Machine-learning estimates, not calculations

| Formula | Method | Remark | Work of separation [J/m²] |
|---|---|---|---|
| I4/mcm Mo2B(001) on Pnnm In4Se3(010) | estimated r²SCAN+rVV10 | this method failed a lab check: work of separation | 1.73 |
| orthorhombic Pd₃S(001)/cubic YB₁₂(110) | estimated r²SCAN+rVV10 | - | 3.05 |